Estimated by a model fitted to DFT

Within surrogate r2SCAN+rVV10, CaMg₂Sb₂ (0001) (P3̄m1) covered by BaCu₂O₂ (001) (I4₁/amd) is found to have a work of separation (WoS) of 1.56 J m⁻². Within surrogate r2SCAN+rVV10, BaAu₂P₄ (001) (Fddd) covered by Hf₅Ge₃ (101̄0) (P6₃/mcm) (remark: this method failed a lab check: work of separation) is found to have a work of separation (WoS) of 3.45 J m⁻².